ML estimates for possibly hypothetical materials

monoclinic B9WN3O12 [Cm]; ML-r2SCANh (remark: without LO-TO splitting); highest optical phonon frequency at Γ 1639 1/cm
orthorhombic RbGeScF6 [Pnma]; ML-r²SCAN (remark: without LO-TO splitting); highest optical phonon frequency at Γ 584 1/cm
Ba6Ca3Mn6Ag6Bi8 [R-3m]; ML-r2SCAN+rVV10 (remark: without LO-TO splitting); highest optical phonon frequency at Γ 202 1/cm
triclinic WF3 (tungsten(III) fluoride) [P-1]; ML-r2SCAN+U+rVV10 (remark: without LO-TO splitting); highest optical phonon frequency at Γ 607 1/cm
AgBiTe2 [R3m]; ML-r2SCAN+rVV10 (remark: without LO-TO splitting); highest optical phonon frequency at Γ 141 1/cm
monoclinic CaC2N4H2 [C2/c]; ML-r2SCANh (remark: without LO-TO splitting); highest optical phonon frequency at Γ 3511 1/cm
tetragonal Sn2MgZnAs4 [I-4]; ML-r2SCAN+rVV10 (remark: without LO-TO splitting); highest optical phonon frequency at Γ 300 1/cm
orthorhombic CuSm2RbSe4 [Cmcm]; ML-r2SCAN+rVV10 (remark: without LO-TO splitting); highest optical phonon frequency at Γ 208 1/cm
triclinic LiCoTe2MoO9 [P-1]; ML-r²SCAN (remark: without LO-TO splitting); highest optical phonon frequency at Γ 897 1/cm
monoclinic Bi3LaTe6 [P2_1/m]; ML-r2SCAN+rVV10 (remark: without LO-TO splitting); highest optical phonon frequency at Γ 153 1/cm
monoclinic K2H8C6SeO7 [P2_1/c]; ML-HSE (remark: without LO-TO splitting); highest optical phonon frequency at Γ 3589 1/cm
orthorhombic Bi4In4Ba3 [Immm]; ML-r2SCAN+rVV10 (remark: without LO-TO splitting); highest optical phonon frequency at Γ 143 1/cm
hexagonal Mn3Zn2S8 [P-62m]; ML-r2SCAN+U (remark: without LO-TO splitting); highest optical phonon frequency at Γ 395 1/cm
trigonal AlFe2Ba3O9 [P-3m1]; ML-r2SCAN+U (remark: without LO-TO splitting); highest optical phonon frequency at Γ 623 1/cm
CuCdMn2O6 [C2/m]; ML-r2SCAN+U (remark: without LO-TO splitting); highest optical phonon frequency at Γ 666 1/cm
triclinic PH25C17O9 [P1]; ML-r2SCAN+rVV10 (remark: without LO-TO splitting); highest optical phonon frequency at Γ 3347 1/cm
tetragonal Pt2CoW [I4/mmm]; ML-r²SCAN (remark: without LO-TO splitting); highest optical phonon frequency at Γ 212 1/cm
monoclinic Nb4Cu2O11 [Cc]; ML-r²SCAN (remark: without LO-TO splitting); highest optical phonon frequency at Γ 910 1/cm
cubic RhTcTiGe [F-43m]; ML-r²SCAN (remark: without LO-TO splitting); highest optical phonon frequency at Γ 251 1/cm
monoclinic GaCoGe3Mo2N [C2]; ML-r²SCAN (remark: without LO-TO splitting); highest optical phonon frequency at Γ 571 1/cm
cubic dipotassium hexafluoromanganate; ML-r2SCAN+U (remark: without LO-TO splitting); highest optical phonon frequency at Γ 642 1/cm
tetragonal TiZnLi2O4 [I-42m]; ML-r2SCAN+U (remark: without LO-TO splitting); highest optical phonon frequency at Γ 740 1/cm
orthorhombic Tb2K2SiGeO8 [Pbcm]; ML-r²SCAN (remark: without LO-TO splitting); highest optical phonon frequency at Γ 1010 1/cm
monoclinic CuY19TbO31 [C2]; ML-r²SCAN (remark: without LO-TO splitting); highest optical phonon frequency at Γ 600 1/cm